At the ML-HSE level, Sc3Nb7Ag7Te21S4 (space group Pm) shows an estimated band gap E_g of 0.0 eV. According to ML-r2SCAN+rVV10, NaErCl4 (space group P2/c) has an E_form of -2.5 eV per atom. According to ML-HSE, BaFe2SiGeSe8 (space group P4/mbm) has an estimated band gap E_g of 2.0 eV. According to ML-r2SCAN+rVV10, the chalcopyrite AgAlTe2(101)/cubic GaP(110) interface (remark: this method failed a lab check) has a work of separation of 0.6 J m⁻². According to ML-r²SCAN, ZrNi2Ga on InGaP2(001) has an interface energy per unit area of 0.0 J m⁻². At the ML-r2SCAN and r2SCAN+rVV10 level, CSeS2 (space group P2/m) shows an electronic contribution to the dielectric constant of 5.3. According to ML-r2SCAN+rVV10 on a learned potential's paths, In migration by the vacancy mechanism in HgCd3In8Se16 (space group P-4m2) (charge: 2, path: the easiest) has a diffusion barrier of 1.1 eV. At the ML-r2SCAN+U on a learned potential's paths level, Mn interstitial migration in MnPoO3 (space group P2_1/c) (ion charge: 2, path: the easiest) shows a diffusion barrier of 1.2 eV. At the ML-r²SCAN level, LiTlMoO4 (space group Cm) (remark: without LO-TO splitting) shows a highest-frequency Γ mode without LO–TO splitting of 913 cm⁻¹. According to ML-r2SCAN+rVV10, the rock-salt ThGe(100)/rhombohedral NaHF2(01-12) interface, coincidence cell 2 (remark: this method failed a lab check) has a work of separation of 0.4 J m⁻². According to ML-HSE06 + SOC, a CdSTe (75% Te)/InGaAs (56.25% In) heterostructure on a (110) Zn0.4375Mg0.5625Te substrate (remark: this method failed a lab check) has a valence band offset E_v(CdS0.25Te0.75) − E_v(In0.5625Ga0.4375As) of -0.4 eV. According to ML-r²SCAN, K6BaO4 (space group P1) has an estimated band gap E_g of 1.8 eV. According to ML-r²SCAN, BaGaH5 (space group Pmn21) has an electronic dielectric permittivity ε_el (r2SCAN meta-GGA) of 3.7. At the ML-r²SCAN level, CuAg2Ga8 (space group Imma) shows a bulk modulus K of 73 GPa. At the ML-r²SCAN level, lead metaniobate (space group P-31m) shows a rigidity modulus of 44 GPa. According to ML-r2SCAN+rVV10, P-3m1 NiTe2(0001) on Immm K2PtS2(011) (remark: this method failed a lab check) has a work of separation of 0.4 J m⁻².